Machine-learning estimates, not calculations

Crystal  Theory  Remark  Work of separation [J/m²]
V3Ge(110) covered by V(110)  ML-predicted r2SCAN+rVV10  -  5.06
PbTe(100) covered by Na3Sb(0001)  ML-predicted r2SCAN+rVV10  -  0.51
Rb2PtCl6(110) covered by HfRu(110)  ML-predicted r2SCAN+rVV10  this method failed a lab check: work of separation  1.85
Nb3Se4(11-20) covered by PdGe(011)  ML-predicted r2SCAN+rVV10  -  1.01